Q: What does ML-r2SCAN give for Mg5SeS4 (R3m)?
A: The estimated VBM–CBM gap is 3.19 eV.

Q: What does ML-r2SCAN+rVV10 with HSE06 band edges give for Ni(111)/NaTaO3(120)?
A: The Φ_Bn is 0.38 eV.

Q: What does an ML model of a dielectric-dependent hybrid + SOC give for the β-Al0.5Ga1.5O3/β-Al0.5In0.5GaO3 heterojunction (substrate: β-In0.25Ga1.75O3(001)) (remark: this method failed a lab check)?
A: The valence band offset (β-Al0.5Ga1.5O3 relative to β-Al0.5In0.5GaO3) is -0.11 eV.

Task: estimate the ML-r2SCAN+U result for Fe4Sc3LaO12 (Pnma) (remark: without LO-TO splitting).
Answer: highest-frequency Γ mode without LO–TO splitting 700 cm^-1

Q: What does ML-r2SCAN+rVV10 with HSE06 band edges give for I41/a SrMoO4(001) on F-43m BeS(111)B?
A: The valence band offset (SrMoO4 relative to BeS) is -3.01 eV.

Task: estimate the ML-r2SCAN+rVV10 result for monoclinic NbSb2(10-1) on a hexagonal TaB2(0001) substrate (remark: this method failed a lab check).
Answer: work of separation W_sep 2.59 J/m2

Q: What does ML-r2SCAN+rVV10 give for amorphous YSiAlOxNy (Y:Si:Al = 49:41:10, O:N = 85:15) (remark: a learned potential made the glass)?
A: The Young's modulus E is 110 GPa.

Q: What does ML-r2SCAN+rVV10 give for body-centered cubic Nb(110) on an orthorhombic Zn2SnO4(001) [spinel (100)] substrate (remark: this method failed a lab check)?
A: The work of separation W_sep is 3.03 J/m2.

Q: What does ML-r2SCAN+rVV10 give for a Mn3ScP2(010) slab (C2/m)?
A: The specific surface energy is 1.72 J/m2.

Q: What does ML-r2SCAN+U give for Pu3InCs2O12 (C2/m) (remark: without LO-TO splitting)?
A: The highest-frequency Γ mode without LO–TO splitting is 785 cm^-1.

Task: estimate the ML-r2SCAN result for Co6Al17Mn2Sr3 (Pmn21).
Answer: bulk modulus K 87 GPa

Task: estimate the ML-r2SCAN result for Pd4Ga6In3RbSe6S11 (P-1).
Answer: modulus of rigidity 13.6 GPa